Estimates for ideal, clean interfaces

- BaCu2Se2(001) on a RbO(013) substrate: surrogate r2SCAN+rVV10 W_sep 0.61 J m⁻²
- Ti2GaN(0001) on a hexagonal Co(0001) substrate: surrogate r2SCAN+rVV10 W_sep 5.34 J m⁻²
- Ti6O(10-10) on a Ti2AlC(0001) substrate: surrogate r2SCAN+rVV10 W_sep 3.75 J m⁻²
- SrMg2Sb2(0001) on a cubic CuI(110) substrate: surrogate r2SCAN+rVV10 W_sep 0.53 J m⁻²
- Fe3Al2Si4(001) on an AuSn4(110) substrate: surrogate r2SCAN+rVV10 W_sep 2.23 J m⁻²
- Sr2SnS4(100) on a ferroelectric orthorhombic ZrO2(110) substrate: surrogate r2SCAN+rVV10 W_sep 1.02 J m⁻²
- Fd-3m Pd13Te3(100) on I4/mmm Ba2ZrO4(001): surrogate r2SCAN+rVV10 (remark: this method failed a lab check: work of separation) W_sep 1.11 J m⁻²
- HfRu(110) on a perovskite CaSnO3(001) substrate: surrogate r2SCAN+rVV10 (remark: this method failed a lab check: work of separation) W_sep 3.52 J m⁻²
- CrSb(0001) on an In(101) substrate: surrogate r2SCAN+rVV10 W_sep 1.58 J m⁻²
- SrTe(100) on a CdO(100) substrate: surrogate r2SCAN+rVV10 W_sep 0.76 J m⁻²
- Co2FeAl(100) on a ZnP2(001) substrate: surrogate r2SCAN+rVV10 (remark: this method failed a lab check: work of separation) W_sep 2.51 J m⁻²
- SrTl(110) on a TiAlN2(110) [rock salt (100)] substrate: surrogate r2SCAN+rVV10 W_sep 0.85 J m⁻²
- Fm-3m ScSb(100) on P42/nmc HfO2(001): surrogate r2SCAN+rVV10 (remark: this method failed a lab check: work of separation) W_sep 0.61 J m⁻²
- NiAl(110) on a Co3O4(110) substrate: surrogate r2SCAN+rVV10 (remark: this method failed a lab check: work of separation) W_sep 2.27 J m⁻²
- GaSb(111)A on a Li3P(10-10) substrate: surrogate r2SCAN+rVV10 W_sep 1 J m⁻²
- Y2C(10-14) on a K2PtS2(001) substrate: surrogate r2SCAN+rVV10 (remark: this method failed a lab check: work of separation) W_sep 0.81 J m⁻²